Estimates, from a fitted model

ML-estimated volume per atom [Å³]
ErSn2Rh5 | 16.49
C7H6N4Zn0.95Hg0.05 | 11.60
PbS2N4Br4 | 24.2
Ti4H4FIn4 | 13.80
Co2Cu3GaSe6 | 20.4
CoCuAsO5 | 11.43
Sb2PdSe2O4 (C2/m) | 17.81
ZrC0.06B1.94 | 10.17
Ca0.15Sr0.85CrF4 | 14.37
SrY2Te4 | 33.8
Gd2Si8Ni7 | 14.05
Ag2Li14Pr3O14 | 10.62
Li5P2 | 15.00
ICuP2Br4 | 30.2
TbB | 17.49
Rb2H6Pd | 17.20
Cs2AgAsF6 (Fm-3m) | 19.02
Tb4C2Cl5 | 22.1
CaBaF4 | 16.40
K3Bi2Cu2F13 | 15.02
GdB2Sb2 | 19.14
Mn9Sb8Br10O16 (P21) | 19.73
Lu4Zr12Re2O13 | 14.53
TmHg2N | 18.27
Sr2In5N5 | 16.89
RhOF4 | 13.39
NiAsO | 12.29
Mg1.19Fe1.81O4 | 10.56
V4ScNaO12 | 14.06
Ni3Au3Sn2P6 | 16.81
RuH12C6Se2Br3 | 13.26
HgIr | 16.58